Estimates for ideal, clean interfaces

According to ML-estimated r2SCAN+rVV10, monoclinic Ta₆S(001) covered by hexagonal Tl(101̄0) has a work of separation W_sep of 2.35 J/m^2.

According to ML-estimated r2SCAN+rVV10, Fd-3m TiW(111) [bcc (111)] on R-3m Sb2Te3(0001) (remark: this method failed a lab check: work of separation) has a work of separation W_sep of 2.37 J/m^2.

According to ML-estimated r2SCAN+rVV10, AgMg(110) on NbN(001) (rock salt structure) (remark: this method has passed no lab check, and failed one on pairs that react) has a work of separation W_sep of 1.43 J/m^2.

According to ML-estimated r2SCAN+rVV10, Im-3m Mo(100) on Pm-3m Ti3InN(100) has a work of separation W_sep of 4.55 J/m^2.

According to ML-estimated r2SCAN+rVV10, orthorhombic RbO(011) covered by cubic TmIn₃(110) (remark: this method failed a lab check: work of separation) has a work of separation W_sep of 0.69 J/m^2.

At the ML-estimated r2SCAN+rVV10 level, P42/mnm Bi2MgO6(110) on Pnnm InS(100) shows a work of separation W_sep of 1.01 J/m^2.

According to ML-estimated r2SCAN+rVV10, tetragonal BaO₂(001) covered by trigonal AgScSe₂(101̄4) has a work of separation W_sep of 0.6 J/m^2.

According to ML-estimated r2SCAN+rVV10, orthorhombic Ti₃B₄(001) covered by cubic YH₂(110) has a work of separation W_sep of 1.78 J/m^2.

According to ML-estimated r2SCAN+rVV10, orthorhombic HfGe₂(001) covered by hexagonal Ho(101̄0) has a work of separation W_sep of 2.94 J/m^2.

According to ML-estimated r2SCAN+rVV10, I-4 ZnGa2Te4(001) on P63/mmc InGaO3(11-20) has a work of separation W_sep of 1.28 J/m^2.

According to ML-estimated r2SCAN+rVV10, Fm-3m VH2(111) on P6/mmm YSi2(11-20) has a work of separation W_sep of 1.6 J/m^2.

According to ML-estimated r2SCAN+rVV10, Fm-3m Ni(100) on F-43m LiZnN(100) (remark: this method failed a lab check: work of separation) has a work of separation W_sep of 1.86 J/m^2.